| compound | space group | theory | highest LO frequency of the IR-active modes [cm⁻¹] |
|---|---|---|---|
| C24H20TaCs | I-42m | ML-r2SCAN+rVV10 and r2SCAN | 3119 |
| Sr<sub>2</sub>HgHfS<sub>5</sub> | No. 36 | ML-r2SCAN | 354 |
| Ca<sub>2</sub>La<sub>2</sub>Y<sub>2</sub>Ag<sub>2</sub>Te<sub>9</sub> | No. 166 | ML-r2SCAN+rVV10 and r2SCAN | 211 |
| Hg<sub>2</sub>OF<sub>2</sub> | No. 137 | ML-r2SCAN | 568 |
| Ba<sub>2</sub>(AsO<sub>4</sub>)I | No. 14 | ML-r2SCAN | 874 |
| Rb<sub>6</sub>Na<sub>3</sub>B<sub>3</sub>As<sub>4</sub>P<sub>2</sub>O<sub>24</sub> | No. 2 | ML-r2SCAN | 1256 |
| Ra<sub>2</sub>SrSc<sub>2</sub>O<sub>6</sub> | No. 139 | ML-r2SCAN and HSE06 | 676 |
| Mn2TiO5 | C2/c | ML-r2SCAN+U and HSE06 | 820 |
| Rb<sub>2</sub>GeI<sub>3</sub>Br<sub>6</sub>Cl<sub>9</sub> | No. 225 | ML-r2SCAN and r2SCAN+rVV10 | 328 |
| Ni<sub>2</sub>Bi<sub>2</sub>Sb<sub>3</sub>Mo<sub>3</sub>F<sub>30</sub> | No. 2 | ML-r2SCAN+U and HSE06 | 643 |
| Rb<sub>3</sub>MgH<sub>5</sub> | No. 140 | ML-r2SCAN and HSE06 | 1335 |
| Sr2AlSbO5 | P-6c2 | ML-r2SCAN | 883 |
| ZnIn2SeS3 | Cmcm | ML-r2SCAN | 353 |
| CaHgO<sub>2</sub> | No. 142 | ML-r2SCAN | 641 |
| ordered K<sub>6</sub>Cd<sub>1.5</sub>Hg<sub>1.5</sub>Ga<sub>2</sub>Te<sub>6</sub> | No. 81 | ML-r2SCAN and r2SCAN+rVV10 | 206 |
| Ga2CrTeO8 | Cm | ML-r2SCAN and HSE06 | 849 |
| Al<sub>2</sub>ZrO<sub>5</sub> | No. 63 | ML-r2SCAN | 921 |
| La<sub>3</sub>Nb<sub>3</sub>NClO<sub>10</sub> | No. 2 | ML-r2SCAN | 950 |
| VPb2SF7 | P21/c | ML-r2SCAN+rVV10 and r2SCAN | 648 |
| CsTlTe | No. 62 | ML-r2SCAN | 131 |
| Cs<sub>3</sub>InS<sub>3</sub> | No. 12 | ML-r2SCAN+rVV10 and r2SCAN | 341 |
| BiSnF<sub>3</sub> | No. 8 | ML-r2SCAN+rVV10 and r2SCAN | 439 |
| Pb<sub>3</sub>SCl<sub>3</sub>Br | No. 1 | ML-r2SCAN+rVV10 and r2SCAN | 308 |
| ordered Sr<sub>3</sub>Sn<sub>0.125</sub>Ge<sub>0.875</sub>O<sub>5</sub> | No. 44 | ML-r2SCAN and HSE06 | 808 |